Calculated results with some random noise added

approximate HSE06 run on polar orthorhombic HfO2 in Pca21, C_O substitutional defect paired with substitutional N on the O site at nearest-neighbour distance finished: reaction energy gain for C_O(+1) + N_O(-1) → C_O–N_O(0) = 2.07 eV
approximate HSE06 run on 3C-SiC in F-43m, C occupying one Si site and a single Si vacancy side by side (remark: C_Si–v_Si can rearrange into a lower defect; v_Si can rearrange into a lower defect) finished: binding energy of the pair in charge state 0 = 0.45 eV